Estimated by a model fitted to DFT

Crystal, Functional, Separation work [J/m²]
NiSi2 (111) on top of Ti (10-10), ML-estimated r²SCAN+rVV10, 4.07